Task: estimate the ML-r2SCAN meta-GGA result for Ru<sub>2</sub>SSi in No. 123.
Answer: elastic constant (C44) 47.5 GPa